| Crystal | Space group | Case | Functional | Remark | Result |
|---|---|---|---|---|---|
| AsBaBrZn | No. 129 | substitutional Al impurity at the Zn site | ML-HSE06 | further charges may be stable | charge-state transition level (+1/0) referenced to the VBM 0.92 eV |
| La2Ru2Ga2B | C2/m | - | ML-r2SCAN | - | predicted electronic band gap 0.00 eV |
| Ir(001) coating on CaO(110) | - | - | ML-r²SCAN+rVV10 with HSE06 band edges | - | electron injection barrier 2.49 eV |
| R-3m RbLaS2(0001) on P63/mmc MoS2(0001) | - | - | ML-r²SCAN+rVV10 | this method failed a lab check | interface separation energy 0.22 J m⁻² |
| O₆PoPtSr | No. 149 | substitutional Sn impurity at the Po site | ML-HSE06 | further charges may be stable | charge-state transition level (0/-1) referenced to the VBM 0.77 eV |
| Mg(OH)Br | P63mc | Br migration by the interstitial mechanism, charge: 2, path: the easiest | ML-HSE06 on a learned potential's paths | - | migration barrier 0.15 eV |
| DySiZn | No. 62 | (210) slab | ML-r2SCAN | - | r²SCAN adsorption energy of H₂O -0.95 eV |
| AlAs₂K₂Na | No. 72 | - | ML-r²SCAN+rVV10 | - | effective mass of electrons 0.203 mₑ |
| In₀.₂₅Al₀.₅₆₂₅Ga₀.₁₈₇₅As/InAlP (50% In) heterojunction (substrate: GaAs(001)) | - | - | ML-HSE06+SOC | this method failed a lab check | ΔEv (In₀.₂₅Al₀.₅₆₂₅Ga₀.₁₈₇₅As relative to In₀.₅Al₀.₅P) 0.57 eV |
| VNi₃ on ZnSe(110) | - | - | ML-r2SCAN | - | interfacial energy γ 1.35 J m⁻² |
| crystalline NbRh on amorphous HfO2 with 2 O/nm² between them | - | - | ML-r2SCAN | a learned potential made the glass | unrelaxed work of adhesion 3.53 J m⁻² |
| crystalline Hf₃TiC₄ electrode on a-HfSiO₄ | - | - | ML-r2SCAN | a learned potential made the glass | unrelaxed work of adhesion 1.25 J m⁻² |
| Cd₈SSe₇ | No. 216 | Cd interstitial migration, ion charge: 2, path: the easiest | ML-HSE06 on a learned potential's paths | - | migration barrier 0.61 eV |
| BaZn2As2 | C2 | (110) surface | ML-r2SCAN | - | E_vac − E_VBM 3.50 eV |
| Al₃Ba₃Ga₇LaTe₄ | No. 119 | - | ML-r2SCAN | - | shear modulus μ 26.1 GPa |
| amorphous Zn₀.₄₁In₀.₃₉Sr₀.₁₄Sn₀.₀₆O₁.₂₅₅ | - | - | ML-r²SCAN+rVV10 | a learned potential made the glass | formation energy -1.85 eV atom⁻¹ |
| amorphous Al₀.₅₆Ti₀.₄₄O₁.₇₂ | - | - | ML-r²SCAN+rVV10 | a learned potential made the glass | mass density 3.56 g/cm³ |
| ZnS0.3125Se0.5Te0.1875/ZnTe on GaAs(001) | - | - | ML-HSE06+SOC | this method failed a lab check | ΔEv (ZnS₀.₃₁₂₅Se₀.₅Te₀.₁₈₇₅ relative to ZnTe) -1.00 eV |
| AsPSiSr | No. 2 | Si monovacancy | ML-r²SCAN with HSE06 band edges | further charges may be stable | charge-state transition level (+1/0) referenced to the VBM 0.51 eV |
| AlAuLu | No. 189 | Au vacancy (V_Au) diffusion, path: the easiest | ML-r²SCAN on a learned potential's paths | - | migration barrier 2.60 eV |
| TiPt₃ on Ge(100) | - | - | ML-r2SCAN | - | interfacial energy γ 0.54 J m⁻² |
| sodalite-type Ca₄Al₆O₁₃(100) with a cubic NbN(100) overlayer | - | - | ML-r²SCAN+rVV10 with HSE06 band edges | this method failed a lab check | electron injection barrier 1.05 eV |
| LiTeO2(AsO4)·4H2O | P4/n | - | ML-r²SCAN and r²SCAN+rVV10 | - | total (electronic + ionic) dielectric constant 6.15 |
| Cu₄F₂₄Mg₂Pb₃Zn₃ | No. 47 | - | ML-r²SCAN+U | - | predicted electronic band gap 2.44 eV |
| C₅H₉NO₂SnS | No. 4 | - | ML-r²SCAN+rVV10 | - | shear modulus μ 6.8 GPa |
| Ca₃Pt₂Zr₄ | No. 12 | - | ML-r2SCAN | - | ωp 2.20 eV |
| SeZr₂ | No. 12 | - | ML-r2SCAN | - | predicted electronic band gap 0.00 eV |
| C₁₂H₈N₂O₄Zn | No. 43 | (001) slab, from the bulk band edges | ML-HSE06 | - | E_vac − E_VBM 7.27 eV |
| Br₄Cd₃CsI₄Rb | No. 216 | - | ML-r²SCAN+rVV10 | - | predicted electronic band gap 2.43 eV |
| amorphous B₁₉Fe₄₄Nb₂₂W₁₅ | - | - | ML-r2SCAN | a learned potential made the glass | mass density 9.82 g/cm³ |
| MgPt₄Zr | No. 216 | neutral Zr monovacancy, zirconium chemical potential at its upper limit | ML-r2SCAN | - | E_f 2.52 eV |
| amorphous Si₀.₅₈N₀.₂₆C₀.₀₈H₀.₀₈ (2.604 g/cc) | - | - | ML-r²SCAN+rVV10 | a learned potential made the glass | formation energy -0.32 eV atom⁻¹ |